Ta4ReNi2 (I4/mmm) was studied in ML-r2SCAN meta-GGA, where its atomic volume equals 15.5 A^3/atom.

Mn₅GeS₆O₂ (#216) was studied in ML-r2SCAN meta-GGA, where its atomic volume equals 18.1 A^3/atom.

Zr2AgCu (P4/mmm) was studied in ML-r2SCAN meta-GGA, where its atomic volume equals 18.6 A^3/atom.

Within ML-r²SCAN+rVV10, TiP₂Se₈ (#118) is found to have an atomic volume of 27.5 A^3/atom.

RuV₅ (#1) was studied in ML-r2SCAN meta-GGA, where its atomic volume equals 13.1 A^3/atom.

Within ML-r2SCAN meta-GGA, VCuSrO₅ (#15) is found to have an atomic volume of 13.4 A^3/atom.

Nb₂YRbO₇ (#119) was studied in ML-r2SCAN meta-GGA, where its atomic volume equals 15.2 A^3/atom.

Zn2ZrS4 (I-42m) was studied in ML-r2SCAN meta-GGA, where its atomic volume equals 23.3 A^3/atom.

Within ML-r2SCAN meta-GGA, Rh₂AuGe₂ (#139) is found to have an atomic volume of 15.9 A^3/atom.

Sc₄Li₃Na₃O₉ (#11) was studied in ML-HSE06 hybrid DFT, where its atomic volume equals 10.8 A^3/atom.

Within ML-r²SCANh, Cu₅K₂Se₄ (#12) is found to have an atomic volume of 21.0 A^3/atom.

Within ML-r2SCAN meta-GGA, TaCsSi₃Ge₃N₆ (#2) is found to have an atomic volume of 17.9 A^3/atom.

CuSe₂I (#14) was studied in ML-r²SCAN+rVV10, where its atomic volume equals 27.2 A^3/atom.

Ti₃ScN₅ (#12) was studied in ML-r2SCAN meta-GGA, where its atomic volume equals 10.6 A^3/atom.

Within ML-r2SCAN meta-GGA, Mn₃WZn₂ (#6) is found to have an atomic volume of 13.9 A^3/atom.

CaCu3O4 (Pm-3m) was studied in ML-r²SCAN+rVV10, where its atomic volume equals 10.5 A^3/atom.